# Properties predicted by machine learning for possibly hypothetical materials

| Compound | Theory | Density [g cm⁻³] |
|---|---|---|
| amorphous Sb56Al35Sr9 oxynitride with 13% N | an ML model of a learned potential | 4.42 |
| amorphous Si<sub>21.2</sub>Sc<sub>9.9</sub>Al<sub>5.5</sub>O<sub>58.9</sub>N<sub>4.4</sub> | an ML model of a learned potential | 2.72 |
| amorphous Al40Mg36Si24 oxide | an ML model of a learned potential | 2.73 |
| amorphous La75Al15As10 oxide | an ML model of a learned potential | 5.53 |
| amorphous Se70Sc24Al6 oxide | an ML model of a learned potential | 3.60 |
| amorphous La<sub>29.1</sub>Al<sub>10.5</sub>Ti<sub>2.5</sub>O<sub>44.5</sub>N<sub>13.3</sub> | an ML model of a learned potential | 5.39 |
| amorphous Si96Ta4 oxynitride with 7% N | an ML model of a learned potential | 2.50 |
| amorphous germanium-antimony-tellurium (27 at.% Ge, 11 at.% Sb and 62 at.% Te) | an ML model of a learned potential | 5.61 |
| amorphous Si<sub>20.8</sub>Sc<sub>11.6</sub>Ti<sub>2.8</sub>O<sub>64.7</sub> | an ML model of a learned potential | 2.70 |
| amorphous Mg22Ge9Ga4Te65 | an ML model of a learned potential | 4.94 |
| amorphous Al<sub>24.1</sub>Si<sub>8.4</sub>La<sub>5.7</sub>O<sub>61.7</sub> | an ML model of a learned potential | 3.40 |
| amorphous germanium-silicon-arsenic-tellurium (13 at.% Ge, 14 at.% Si, 21 at.% As and 52 at.% Te) | an ML model of a learned potential | 4.80 |